Estimated by a model fitted to DFT

TiRu(111) grown on TaMoN(001) was studied in ML-predicted r2SCAN+rVV10, where its interface separation energy equals 2.8 J/m².
Pd₃Te₂(021) grown on IrGe(001) was studied in ML-predicted r2SCAN+rVV10, where its interface separation energy equals 2.1 J/m².
4H SiC(112̄0) grown on RhF₃(011̄2) was studied in ML-predicted r2SCAN+rVV10, where its interface separation energy equals 2.9 J/m².
Ni₃Sn₄(001) grown on SrPd₂(100) was studied in ML-predicted r2SCAN+rVV10, where its interface separation energy equals 2.5 J/m².
Within ML-predicted r2SCAN+rVV10, Imm2 Cu2GeTe3(101) on R-3m Bi2Se3(0001) (remark: this method failed a lab check: work of separation) is found to have an interface separation energy of 0.4 J/m².
Within ML-predicted r2SCAN+rVV10, P42/mnm RuO2(110) on R-3m HgIn(10-14) is found to have an interface separation energy of 1.6 J/m².
Mo(110) grown on MgSiAs₂(001) was studied in ML-predicted r2SCAN+rVV10 (remark: this method failed a lab check: work of separation), where its interface separation energy equals 3.1 J/m².
Within ML-predicted r2SCAN+rVV10, Zr₃Te(110) grown on ZrOS(110) (remark: this method failed a lab check: work of separation) is found to have an interface separation energy of 2.7 J/m².
Within ML-predicted r2SCAN+rVV10, Gd₂BiO₂(001) grown on Hf(101̄0) is found to have an interface separation energy of 2.7 J/m².
Within ML-predicted r2SCAN+rVV10, a film of CoAl(110) on N-ended ε-Fe2N-structured Ta₂N(1̄21̄1) (remark: this method has passed no lab check, and failed one on pairs that react) is found to have a work of interfacial separation per unit area of 3.6 J/m².
NdSe₂(100) grown on MgSiAs₂(001) was studied in ML-predicted r2SCAN+rVV10, where its interface separation energy equals 0.7 J/m².
BaH₂(100) grown on La₂O₂S(011̄1) was studied in ML-predicted r2SCAN+rVV10, where its interface separation energy equals 1 J/m².